Wherever a method is named below, the value is a machine-learned estimate of what it would give, not a calculation or measurement. Some random noise has been added.

Estimated association energy (neutral pair from neutral constituents, > 0 is attractive) for a molybdenum–aluminum defect pair (Moᵢ–Al_Ti) in antiferrodistortive strontium titanium oxide (surrogate DFT-HSE06): 3.3 eV.
For the Sc₀.₈Y₀.₂O₁.₅/silicon (001) heterointerface hosting the Cl_i defect (remark: an idealized interface; a learned potential made the glass), the surrogate DFT-r2SCAN segregation energy per dopant atom is about -5.5 eV.
Method: surrogate DFT-r2SCAN; property: dopant segregation energy; structure: the nickel disilicide/SiGe (110) heterointerface hosting an extra scandium atom between lattice sites (remark: an idealized interface); value: -2.5 eV.
Note on Na_i-B_Ge in zinc-blende SiGe (ordered alloy phase): Eb (neutral defects, > 0 is attractive) with surrogate DFT-HSE06 is about 1.2 eV.
The surrogate DFT-r2SCAN data give the segregation energy (energy change on moving the dopant from inside the semiconductor to its most stable interface site) for the Zr₀.₉Al₀.₁O₁.₉₅/silicon (001) interface with one tantalum atom in an interstitial position (remark: an idealized interface; a learned potential made the glass) as about 0.1 eV.
With surrogate DFT-HSE06, the binding energy (neutral pair from neutral constituents, positive means attraction) for a vanadium interstitial defect next to a zinc interstitial defect in α-quartz GeO2 (P3_121) is 1.18 eV.
With surrogate DFT-r2SCAN, the dopant segregation energy (positive if the dopant prefers the semiconductor interior to every interface site) for the tungsten interstitial at the lanthanum monogermanide/silicon (111) interface (remark: an idealized interface) is about -1.1 eV.
Note that the surrogate DFT-HSE06 binding energy of the added interstitial for a complex of one vacancy and two As on adjoining lattice sites in diamond cubic Si (Fd-3m) after capturing interstitial aluminum (remark: all defects neutral) is 5.46 eV.
Surrogate DFT-r2SCAN predicts the separation energy per unit area (after relaxation, impurity kept on the side that minimizes the energy) for a layer of nickel monoaluminide (110) on a substrate of yttrium fluoride (010) with 13.3 atoms/nm² of oxygen sandwiched between them (remark: not checked against measurements) to be about 0.8 J/m^2.
Result for a complex of Ga substituting for Si and La substituting for Si in zinc blende SiGe (compositionally ordered alloy), surrogate DFT-HSE06 level, E_b for neutral defects (energy released on pairing): 0.62 eV.
In the surrogate DFT-r2SCAN description of tin occupying one Ge site at the buried interface of bismuth-covered germanium (001) (remark: an idealized interface), the bulk-to-interface segregation energy is 0.0 eV.
Surrogate DFT-HSE06 | As on O's site next to interstitial Sc in wurtzite ZnO (P63mc) | Eb for neutral defects (energy cost of separating the pair) | about 2.4 eV
